| Compound | Space group | Functional | Resistivity at 300 K [μΩ cm] |
|---|---|---|---|
| Y2HfIn | P4/mmm | ML-GGA-PBEsol | 59 |
| LuAl15CoIr2 | P4/mmm | ML-r²SCAN | 26.9 |
| Sc3Al4Cr9Ir12 | R3m | ML-r²SCAN | 110 |
| Zr2IrP | P21/m | ML-GGA-PBEsol | 47 |
| NiRuGe2 | Pmc21 | ML-GGA-PBEsol | 39.1 |
| Zr8C2Ba3 | C2/m | ML-r²SCAN | 151 |
| V3Ge2 | P4/mbm | ML-PBEsol+SOC | 120 |
| PTe | P63/mmc | ML-PBEsol+SOC | 23.7 |
| Nb4PC2 | Cmcm | ML-r²SCAN | 62 |
| La2Pd3Zn8Al6 | R-3m | ML-r²SCAN | 24.6 |
| HfVP2 | P2_1/m | ML-r²SCAN | 57 |
| Fe14NiIr | P3m1 | ML-GGA-PBEsol | 19.4 |
| Zr3Pd | Immm | ML-PBEsol+SOC | 44.2 |
| La2Mg17 | R-3m | ML-r²SCAN | 29.2 |
| Ba2Y3Ge9Se18 | P-6m2 | ML-r²SCAN | 151 |
| Sr5Cu3Ag4Sn6Au2 | P21/m | ML-r²SCAN | 30.3 |